A fitted model's guesses for materials that may not exist (not first-principles results).

Within ML-BEEF-vdW, on RPBE's structures, the (213̄0) facet of BaAgP (barium silver phosphide) [P6₃/mmc, hexagonal] is found to have a ΔE_OH* (BEEF-vdW) of -0.84 eV.